Machine-learning estimates, not calculations

Calculations on Si on the O sublattice paired with Sn at a site normally held by In at nearest-neighbour distance in bixbyite In2O3 with surrogate HSE06 (remark: shallow levels aren't counted) yield a transition level above valence band (+3/+1) of 1.75 eV. Calculations on Fe on Al's site next to a vacancy of Al in wurtzite AlN with ML-estimated HSE06 (remark: shallow levels aren't counted) yield a transition level for -1/-2 relative to the VBM of 2.38 eV.